Estimates for ideal, clean interfaces

compound	functional	remark	work of separation [J/m²]
cubic LaCd(111) on hexagonal Ti₃AlC₂(0001)	ML-r2SCAN+rVV10	-	2.58
Pnnm CrB4(101) on Pm-3m NbIr3(100)	ML-r2SCAN+rVV10	-	5.32
cubic ScSe(100) on hexagonal GaN(101̄0)	ML-r2SCAN+rVV10	this method failed a lab check: work of separation	1.6
cubic Ti₃InN(100) on orthorhombic AlGaN₂(100) [wurtzite (11-20)]	ML-r2SCAN+rVV10	this method failed a lab check: work of separation	2.51
cubic Co₂FeAl(100) on trigonal Ba₃MgNb₂O₉(011̄1)	ML-r2SCAN+rVV10	this method failed a lab check: work of separation	3.2
hexagonal TaS₂(0001) on cubic MgAl₂O₄(111)	ML-r2SCAN+rVV10	this method failed a lab check: work of separation	1.1
cubic LiGa(111) on hexagonal TaB₂(101̄1)	ML-r2SCAN+rVV10	-	1.52
cubic TiW(111) [bcc (111)] on tetragonal BaTiO₃(210)	ML-r2SCAN+rVV10	this method failed a lab check: work of separation	2.69
cubic Nb₃Au(100) on cubic Cs₂PtCl₆(111)	ML-r2SCAN+rVV10	this method failed a lab check: work of separation	1.64
tetragonal Ta₄N₅(001) on tetragonal IrO₂(110)	ML-r2SCAN+rVV10	-	3.81
hexagonal ScB₂(112̄0) on tetragonal TiSb₂(101)	ML-r2SCAN+rVV10	-	2.25
cubic Cu(110) on cubic SrPd₂(100)	ML-r2SCAN+rVV10	-	2.43
R-3m CuRhO2(10-14) on Fm-3m CaF2(110)	ML-r2SCAN+rVV10	-	0.44
cubic HoMg(100) on hexagonal Hf(0001)	ML-r2SCAN+rVV10	-	2.69
Fm-3m YSe(100) on C2/m Ni3Sn4(100)	ML-r2SCAN+rVV10	-	1.94
cubic Mg₂Si(110) on tetragonal MgF₂(110)	ML-r2SCAN+rVV10	-	0.99
monoclinic InTaO₄(110) on cubic SrO(100)	ML-r2SCAN+rVV10	-	1.11
cubic SmRh(110) on cubic VN(100)	ML-r2SCAN+rVV10	-	2.46
hexagonal Er(0001) on tetragonal NbP(101)	ML-r2SCAN+rVV10	-	4
cubic ScRh₃(100) on hexagonal Ni₃N(0001)	ML-r2SCAN+rVV10	-	4.37
tetragonal V₃B₂(110) on cubic MgSe(100)	ML-r2SCAN+rVV10	this method failed a lab check: work of separation	1.88
tetragonal Zr₃GeO₈(001) on tetragonal CaWO₄(001)	ML-r2SCAN+rVV10	-	2.33
P63/mmc Nb4AlC3(0001) on Pm-3m LuPd(110)	ML-r2SCAN+rVV10	-	3.3
rhombohedral LiPb(101̄1) on rhombohedral InSe(0001)	ML-r2SCAN+rVV10	this method failed a lab check: work of separation	0.63